Output of a DFT surrogate for materials that may not exist

Calculations on PbSb2I2 (R-3m) with ML-r2SCAN+D4 yield a bulk modulus K of 17.5 GPa.
Calculations on Fr6Te2S (I4/mmm) with ML-r2SCAN+rVV10 yield a bulk modulus K of 12.3 GPa.